{"formula": "orthorhombic ordered Si0.5Sn0.5GeF5", "sg": "Cmmm", "xc": "ML-r2SCAN with spin–orbit coupling", "spin-orbit-induced spin splitting in the conduction band [meV]": 0.0}
{"formula": "Na8Sb2AsIrO12", "sg": "P21/c", "xc": "ML-r2SCAN with spin–orbit coupling", "spin-orbit-induced spin splitting in the conduction band [meV]": 0.0}
{"formula": "InYSb2O8", "sg": "I-4", "xc": "ML-r2SCAN with spin–orbit coupling", "spin-orbit-induced spin splitting in the conduction band [meV]": 0.0}
{"formula": "RbCoH2", "sg": "I4/mcm", "xc": "ML-r2SCAN with spin–orbit coupling", "spin-orbit-induced spin splitting in the conduction band [meV]": 0.0}
{"formula": "rhombohedral LiCl3", "sg": "R-3m", "xc": "ML-r2SCAN with spin–orbit coupling", "spin-orbit-induced spin splitting in the conduction band [meV]": 0.0}
{"formula": "monoclinic K3Pb2PaO6", "sg": "C2/m", "xc": "ML-r2SCAN with spin–orbit coupling", "spin-orbit-induced spin splitting in the conduction band [meV]": 0.0}
{"formula": "CsKMg2As2", "sg": "P4mm", "xc": "ML-r2SCAN with spin–orbit coupling", "spin-orbit-induced spin splitting in the conduction band [meV]": 0.0}
{"formula": "VTeOF7", "sg": "Cm", "xc": "ML-r2SCAN with spin–orbit coupling", "spin-orbit-induced spin splitting in the conduction band [meV]": 5.8}
{"formula": "triclinic C5H16CdZn2O9P2", "sg": "P-1", "xc": "ML-r2SCAN with spin–orbit coupling", "spin-orbit-induced spin splitting in the conduction band [meV]": 0.0}
{"formula": "H32C20N9O8F", "sg": "P4mm", "xc": "ML-r2SCAN with spin–orbit coupling", "spin-orbit-induced spin splitting in the conduction band [meV]": 0.0}
{"formula": "rhombohedral AcPCl", "sg": "R-3m", "xc": "ML-r2SCAN with spin–orbit coupling", "spin-orbit-induced spin splitting in the conduction band [meV]": 0.0}
{"formula": "BaMnNbGeS4", "sg": "I-42m", "xc": "ML-r2SCAN with spin–orbit coupling", "spin-orbit-induced spin splitting in the conduction band [meV]": 0.2}
{"formula": "monoclinic InGeS", "sg": "P2_1", "xc": "ML-r2SCAN with spin–orbit coupling", "spin-orbit-induced spin splitting in the conduction band [meV]": 0.7}
{"formula": "monoclinic RbBaInP2", "sg": "C2/m", "xc": "ML-r2SCAN with spin–orbit coupling", "spin-orbit-induced spin splitting in the conduction band [meV]": 0.0}
{"formula": "K2MoB2O7", "sg": "C2/c", "xc": "ML-r2SCAN with spin–orbit coupling", "spin-orbit-induced spin splitting in the conduction band [meV]": 0.0}
{"formula": "tetragonal Mg2IClF2", "sg": "P4mm", "xc": "ML-r2SCAN with spin–orbit coupling", "spin-orbit-induced spin splitting in the conduction band [meV]": 0.0}